Machine-learning estimates, not calculations

ML-r2SCAN+rVV10 run on LiH(100) [Fm-3m] covered by V(100) [Im-3m] (remark: this method failed a lab check: work of separation) finished: work of separation = 0.8 J/m²
ML-r2SCAN+rVV10 run on TiAl3(001) [I4/mmm] covered by PtSi(011) [Pnma] finished: work of separation = 2.9 J/m²
ML-r2SCAN+rVV10 run on SiC2N4(110) [Pn-3m] covered by ZnS(110) [F-43m] finished: work of separation = 0.4 J/m²
ML-r2SCAN+rVV10 run on Fd-3m Co3O4(100) on P4/nmm LiOH(001) finished: work of separation = 1 J/m²
ML-r2SCAN+rVV10 run on La2GeI2(0001) [R-3m] covered by InSe(0001) [R3m] finished: work of separation = 0.2 J/m²
ML-r2SCAN+rVV10 run on P-6m2 WC(10-10) on P4132 Nb3Al2C(100) finished: work of separation = 4 J/m²
ML-r2SCAN+rVV10 run on YbHg(111) [Pm-3m] covered by PtTe(0001) [R-3m] finished: work of separation = 1.6 J/m²
ML-r2SCAN+rVV10 run on interface between Mg(0001) and KCl(110) (rock salt type) (remark: this method failed a lab check: a work of adhesion's change between two substrates) finished: work of separation = 0.3 J/m²
ML-r2SCAN+rVV10 run on TiSb2(110) [I4/mcm] covered by TaRu(101) [P4/mmm] finished: work of separation = 3.2 J/m²
ML-r2SCAN+rVV10 run on AgBr(100) [Fm-3m] covered by MgAg(111) [Pm-3m] (remark: this method failed a lab check: work of separation) finished: work of separation = 1.5 J/m²
ML-r2SCAN+rVV10 run on ZrS3(001) [P21/m] covered by Sb2Te2Se(0001) [R-3m] finished: work of separation = 0.3 J/m²
ML-r2SCAN+rVV10 run on PdCoO2(01-15) [R-3m] covered by Co2MnGa(100) [Fm-3m] finished: work of separation = 3.9 J/m²
ML-r2SCAN+rVV10 run on Ir2Si(010) [Pnma] covered by ZrSi2(001) [Cmcm] finished: work of separation = 4 J/m²
ML-r2SCAN+rVV10 run on V2C(111) [Pbcn] covered by Sm(0001) [P63/mmc] finished: work of separation = 3.3 J/m²
ML-r2SCAN+rVV10 run on R-3m RbNdS2(0001) on R-3m Ca2PI(0001) finished: work of separation = 0.3 J/m²
ML-r2SCAN+rVV10 run on Nb5Si3(101) [I4/mcm] covered by ZrRh3(111) [Pm-3m] finished: work of separation = 4.7 J/m²
ML-r2SCAN+rVV10 run on TaAs(103) [I41md] covered by Cr3C2(001) [Pnma] finished: work of separation = 3.3 J/m²
ML-r2SCAN+rVV10 run on Si3Ge(112) [P-4m2] [diamond structure (110)] covered by SiGe(110) [F-43m] finished: work of separation = 3.3 J/m²
ML-r2SCAN+rVV10 run on HfB2(0001) [P6/mmm] covered by VIr3(100) [Pm-3m] finished: work of separation = 6.9 J/m²
ML-r2SCAN+rVV10 run on In4Se3(010) [Pnnm] covered by YAlO3(100) [Pnma] finished: work of separation = 0.5 J/m²
ML-r2SCAN+rVV10 run on GaAs(110) [F-43m] covered by NbAs(103) [I41md] (remark: this method failed a lab check: work of separation) finished: work of separation = 0.8 J/m²
ML-r2SCAN+rVV10 run on CaGe2O5(010) [P-1] covered by Zr2Ni(110) [I4/mcm] (remark: this method failed a lab check: work of separation) finished: work of separation = 2.9 J/m²
ML-r2SCAN+rVV10 run on Nb(100) [Im-3m] covered by Ti3Ge(110) [I-4] finished: work of separation = 3.6 J/m²
ML-r2SCAN+rVV10 run on Fm-3m Al(100) on Fm-3m ScSe(100) finished: work of separation = 1.5 J/m²